| Compound | Space group | System | Functional | Remark | Transition level above valence band (+1/0) [eV] |
|---|---|---|---|---|---|
| MgGa2GeN4 | I-4 | Si on Ga's site | ML-r2SCAN with HSE06 band edges | further charges may be stable | 3.5 |
| barium fluoride | Fm$\bar{3}$m | Sr atom occupying a Ba lattice site | ML-HSE06 hybrid DFT | further charges may be stable | 1.9 |
| Cu$_{2}$AgCaF$_{8}$ | P1 | Cl atom occupying an Ag lattice site | ML-HSE06 hybrid DFT | further charges may be stable | 1.0 |
| FePb$_{15}$S$_{48}$ | Cm | antisite S on the Fe sublattice | ML-HSE06 hybrid DFT | further charges may be stable | 0.4 |